Rough figures, taken from calculations and perturbed at random.

The approximate DFT (r2SCAN) prediction for the E(d = 4.49 Å) − E(nearest pair) for q = -1 (lowest found) of a C–Nb defect pair (C_{O}–Nb_{Hf}) in m-HfO2 is about 1.30 eV.
Property: E(d = 5.67 Å) − E(nearest pair) for q = +2 (lowest found); system: an As–In defect pair (As_{Ga}–In_{Ga}) in zinc-blende GaAs; approximate DFT (r2SCAN) value: -0.14 eV.
For reference, the approximate DFT (r2SCAN) E(d = 3.73 Å) − E(nearest pair) for q = -2 (lowest found) for a C–Mg defect pair (C_{N}–Mg_{Ga}) in wurtzite GaN is about -0.92 eV.
Based on approximate DFT (r2SCAN), the E(d = 5.23 Å) − E(nearest pair) for q = -1 (lowest found) for an Al–N defect pair (Al_{Y}–N_{O}) in cubic Y2O3 (Ia-3, #206) is estimated at about 0.5 eV.
